Machine-learning estimates, not calculations

1. cubic CaF2(110) covered by cubic Al(110): surrogate r2SCAN+rVV10 (remark: this method failed a lab check: work of separation) work of separation 0.6 J/m²
2. tetragonal ZrO2(001) covered by InSe(0001) (P-6m2): surrogate r2SCAN+rVV10 work of separation 0.32 J/m²
3. Be(0001)/O-ended PdCoO2(0001) stack: surrogate r2SCAN+rVV10 (remark: this method has passed no lab check, and failed one on pairs that react) work of separation 3.67 J/m²
4. P6/mmm VB2(10-12) on Fd-3m Si(100): surrogate r2SCAN+rVV10 (remark: this method failed a lab check: work of separation) work of separation 3.21 J/m²
5. orthorhombic LiB3O5(100) covered by orthorhombic ScSi(001): surrogate r2SCAN+rVV10 (remark: this method failed a lab check: work of separation) work of separation 0.9 J/m²
6. CuPd(110) on SiO2(001) (α-cristobalite structure): surrogate r2SCAN+rVV10 (remark: this method failed a lab check: a work of adhesion's change between two substrates) work of separation 1.58 J/m²
7. monoclinic MnPS3(001) covered by cubic NbN(100): surrogate r2SCAN+rVV10 (remark: this method failed a lab check: work of separation) work of separation 0.92 J/m²
8. C2/m Nb6C5(110) on P-6m2 TaN(10-11): surrogate r2SCAN+rVV10 work of separation 3.78 J/m²
9. hexagonal NdGa2(0001) covered by tetragonal PdHg(101): surrogate r2SCAN+rVV10 work of separation 2.47 J/m²
10. Pm-3m NiAl(110) on P2/c ScTaO4(010): surrogate r2SCAN+rVV10 (remark: this method failed a lab check: work of separation) work of separation 1.07 J/m²
11. rhombohedral Sr3P2O8(01-15) covered by orthorhombic NiGe(011): surrogate r2SCAN+rVV10 (remark: this method failed a lab check: work of separation) work of separation 0.77 J/m²
12. hexagonal Cd(10-10) covered by orthorhombic Y4C5(100): surrogate r2SCAN+rVV10 work of separation 1.33 J/m²